At the ML-r²SCAN level, Pd48GaP15 (Cm) shows an incompressibility of 164 GPa.
At the ML-r2SCAN+rVV10 level, amorphous Si0.76Y0.13Al0.11OxNy (N/(N+O) = 0.25) (remark: a learned potential made the glass) shows a Young modulus of 113 GPa.
According to ML-r2SCAN+rVV10, BL Mg(OH)2 (remark: this method failed a lab check) has an interlayer separation energy of 0.553 J/m2.
At the ML-HSE level, triclinic Li4P4O8B4H4·4H2O (P-1) shows an ε∞ of 2.37.